Estimates for ideal, clean interfaces

We ran ML-r2SCAN+rVV10 on P6/mmm SrPd5(10-10) on P63/m LaBr3(10-10) (remark: this method failed a lab check: work of separation) and found that its work per unit area to separate the interface into two free surfaces is 0.65 J m⁻².
We ran ML-r2SCAN+rVV10 on the tetragonal RuO2(110)/tetragonal KAlF4(001) interface (remark: this method failed a lab check: work of separation) and found that its work per unit area to separate the interface into two free surfaces is 0.18 J m⁻².
We ran ML-r2SCAN+rVV10 on the cubic InTe(111)/monoclinic Ni3Sn4(001) interface and found that its work per unit area to separate the interface into two free surfaces is 1.3 J m⁻².
When Fm-3m Ni(111) on Fm-3m GeTe(100) is calculated with ML-r2SCAN+rVV10 (remark: this method failed a lab check: work of separation), the work per unit area to separate the interface into two free surfaces is 2.41 J m⁻².
We ran ML-r2SCAN+rVV10 on CuAu(101)/B-terminated MgB2(0001) (remark: this method has passed no lab check, and failed one on pairs that react) and found that its reversible work per unit area to separate the interface into two free surfaces is 3.16 J m⁻².
We ran ML-r2SCAN+rVV10 on Pm-3m SrHg(100) on Pm-3m Ti3InN(100) and found that its work per unit area to separate the interface into two free surfaces is 1.73 J m⁻².
We ran ML-r2SCAN+rVV10 on Fm-3m Pt(110) on F-43m GaN(110) (remark: this method failed a lab check: work of separation) and found that its work per unit area to separate the interface into two free surfaces is 2.64 J m⁻².
We ran ML-r2SCAN+rVV10 on the cubic Co2FeAl(111)/monoclinic YTaO4(010) interface (remark: this method failed a lab check: work of separation) and found that its work per unit area to separate the interface into two free surfaces is 1.36 J m⁻².
When the cubic PdAs2(110)/cubic YPd3(100) interface is calculated with ML-r2SCAN+rVV10, the work per unit area to separate the interface into two free surfaces is 2.45 J m⁻².
We ran ML-r2SCAN+rVV10 on R-3m Sb(0001) on R-3m Bi2Te3(0001) (remark: this method failed a lab check: work of separation) and found that its work per unit area to separate the interface into two free surfaces is 0.39 J m⁻².
We ran ML-r2SCAN+rVV10 on the cubic Pb(100)/cubic Ge(111) interface (remark: this method failed a lab check: work of separation) and found that its work per unit area to separate the interface into two free surfaces is 1.33 J m⁻².
We ran ML-r2SCAN+rVV10 on the hexagonal Sr(10-11)/hexagonal SrAs(10-10) interface (remark: this method failed a lab check: work of separation) and found that its work per unit area to separate the interface into two free surfaces is 1.15 J m⁻².